Estimated by a model fitted to DFT

{"formula": "NiSb(0001) on top of Ta3N5(001)", "xc": "estimated r²SCAN+rVV10", "remark": "this method failed a lab check: work of separation", "work of separation [J/m²]": 2.5}
{"formula": "SrMoO4(101) on top of LiBr(100)", "xc": "estimated r²SCAN+rVV10", "work of separation [J/m²]": 0.42}
{"formula": "R-3 Mo3Te4(11-20) on Cmcm Pd3S(111)", "xc": "estimated r²SCAN+rVV10", "work of separation [J/m²]": 1.46}
{"formula": "monoclinic BiVO4(010) on top of K2S3(010)", "xc": "estimated r²SCAN+rVV10", "work of separation [J/m²]": 0.63}
{"formula": "I-42d ZnSiAs2(100) on Pnma Sb2S3(100)", "xc": "estimated r²SCAN+rVV10", "work of separation [J/m²]": 0.61}
{"formula": "R-3m SrSn2As2(0001) on Pmmn CrSBr(001)", "xc": "estimated r²SCAN+rVV10", "remark": "this method failed a lab check: work of separation", "work of separation [J/m²]": 0.29}
{"formula": "Pm-3m LaB6(111) on Fm-3m ThSe(100)", "xc": "estimated r²SCAN+rVV10", "work of separation [J/m²]": 1.45}
{"formula": "YB4(100) on top of HgF2(111)", "xc": "estimated r²SCAN+rVV10", "remark": "this method failed a lab check: work of separation", "work of separation [J/m²]": 4.23}
{"formula": "V2MoO8(010) on top of NdNbO4(010)", "xc": "estimated r²SCAN+rVV10", "work of separation [J/m²]": 1.44}
{"formula": "I-42d ZnGeP2(110) on R-3m RbHoO2(10-14)", "xc": "estimated r²SCAN+rVV10", "work of separation [J/m²]": 0.64}
{"formula": "Ag(110) on top of K3As(0001)", "xc": "estimated r²SCAN+rVV10", "remark": "this method failed a lab check: work of separation", "work of separation [J/m²]": 0.84}
{"formula": "Fm-3m DyH2(111) on Fm-3m AgBr(110)", "xc": "estimated r²SCAN+rVV10", "remark": "this method failed a lab check: work of separation", "work of separation [J/m²]": 1.28}
{"formula": "In(110) on top of SrMg2Bi2(10-11)", "xc": "estimated r²SCAN+rVV10", "remark": "this method failed a lab check: work of separation", "work of separation [J/m²]": 0.61}
{"formula": "Fm-3m TiC(100) on Pnma Ir2Si(001)", "xc": "estimated r²SCAN+rVV10", "work of separation [J/m²]": 2.9}
{"formula": "Pm-3m YB6(110) on P4mm BaTiO3(100)", "xc": "estimated r²SCAN+rVV10", "remark": "this method failed a lab check: work of separation", "work of separation [J/m²]": 2.18}
{"formula": "LaPt2(111) on top of Ta2C(0001)", "xc": "estimated r²SCAN+rVV10", "work of separation [J/m²]": 3.64}